According to ML-r2SCAN+rVV10 shifted to the HSE06 gap, K2Te5 in No. 63 has a zero-frequency electronic refractive index of 3.65.
At the ML-r2SCAN shifted to the HSE06 gap level, HfTi3NiP4O20 in No. 14 shows a zero-frequency electronic refractive index of 1.93.
At the ML-r2SCAN+U+rVV10 shifted to the HSE06 gap level, InFe11O18 in No. 12 shows a zero-frequency electronic refractive index of 2.24.
According to ML-r2SCAN+rVV10 shifted to the HSE06 gap, K2BeSe2 in No. 72 has a zero-frequency electronic refractive index of 2.01.